Compound; Space group; Functional; Result
RbC3O5N4Ag; No. 2; ML-DFT-r2SCAN; vibrational Helmholtz free energy at 1000 K -192 meV per atom
Al5Cd4Ag4Au8; P4/m; ML-DFT-r2SCAN; R(650 nm) 74.9 %